# Predictions of a model fitted to DFT (not simulated directly)

an ML model of the study of a defect (r2SCAN+rVV10, against HSE06's band edges) predicts that interstitial F in Mg4GeTe5 in R-3m (remark: further charges may be stable) has a defect formation energy at mid-gap under the most favorable growth conditions of 1.27 eV.
ML-r2SCAN gives the Ag1 Fe1 (10-11) surface in P63/mmc a work function of 4.20 eV.
ML-r2SCAN predicts that Mg1 Ru1 Sr1 in P4/nmm has an estimated energy gap of 0.00 eV.
ML-HSE06 predicts that the Si_Al defect in Al2 C3 N6 in R-3c (remark: further charges may be stable) has a trap level Et − Ev (+/0) of 3.32 eV.
ML-r2SCAN gives a film of Ca3Mg on a-Al2O3, with 4.5 interfacial O atoms per nm² (remark: a learned potential made the glass) an unrelaxed work of separation of 2.57 J m-2.
ML-r2SCAN+U+rVV10 gives O8 S2 Tl1 V1 in R-3 a bulk modulus B0 of 40.6 GPa.
ML-r2SCAN+rVV10 gives double-layer Cu(SH)2 (remark: this method failed a lab check) a W_sep of 0.376 J m-2.
ML-r2SCAN+rVV10 with HSE06 band edges gives interstitial H in Rb5Th2BeSb5 in P-3m1 (in the growth that favours it most) (remark: further charges may be stable) a defect formation energy at mid-gap of 0.66 eV.
an ML model of a dielectric-dependent hybrid with spin–orbit coupling gives the β-Al0.5In0.25Ga1.25O3–β-Al0.5Ga1.5O3 heterointerface (substrate: β-AlGaO3(001)) (remark: this method failed a lab check) a VBO (first layer relative to the second layer) of 0.11 eV.
ML-r2SCAN with HSE06 band edges gives Zn on Si's site in CoZnSiN3 in Cc (remark: further charges may be stable) a trap level Et − Ev (0/−) of 0.53 eV.
ML-r2SCAN+rVV10 gives strontium-arsenic-selenium glass (46 at.% Sr, 20 at.% As and 34 at.% Se) (remark: a learned potential made the glass) a density ρ of 4.53 g/cc.
ML-r2SCAN+rVV10 predicts that silicon-arsenic-tellurium glass (14 at.% Si, 32 at.% As and 54 at.% Te) (remark: a learned potential made the glass) has a density ρ of 4.91 g/cc.
ML-r2SCAN predicts that Ba14 Mg1 Sr1 in Amm2 has a formation enthalpy of 0.01 eV per atom.
ML-r2SCAN gives Al1 Ba1 O6 Ta1 Zn1 in F-43m a shear modulus of elasticity of 98 GPa.
ML-r2SCAN gives Mg1 N4 Ta2 in C2/m a high-frequency dielectric constant of 7.91.
ML-r2SCAN+rVV10 with HSE06 band edges gives TaN (10-11) [P-6m2] on Ba2TiO4 (10-1) [P21/c] (remark: this method failed a lab check) an Ec − EF at the interface of 1.26 eV.
ML-r2SCAN+rVV10 gives Al2 Mg1 N4 Si1 in I-42m (temperature: 300) an isotope-pure κph at T = 300 K, averaged over directions (BTE, r2SCAN) of 126 W/(m·K).
ML-HSE06 predicts that Sc vacancy in ScAl7N8 in Cm (remark: further charges may be stable) has a trap level Et − Ev (0/−) of 2.19 eV.
ML-r2SCAN predicts that the Li1 S5 Sr2 U1 (130) surface in Cmc21 has a surface energy per unit area of 0.49 J m-2.
ML-r2SCAN+rVV10 predicts that ordered In0.75Ga0.25Te in P63/mmc has an electron effective mass of 0.28 m0.
ML-r2SCANh predicts that Pb2PtPuO6 in C2/m has a high-frequency dielectric constant of 7.54.
ML-r2SCAN predicts that glassy cobalt-germanium-silicon-phosphorus (64 at.% Co, 9 at.% Ge, 7 at.% Si and 20 at.% P) (remark: a learned potential made the glass) has a formation energy of -0.17 eV per atom.
ML-r2SCAN predicts that zinc(II) fluoride in P42/mnm (remark: without LO-TO splitting) has a highest phonon wavenumber at q = 0 (without LO–TO splitting) of 505 cm^-1.
ML-r2SCAN predicts that Be3 Ga8 Pt2 Ru7 in R3 has a ħω_p (r²SCAN) of 3.21 eV.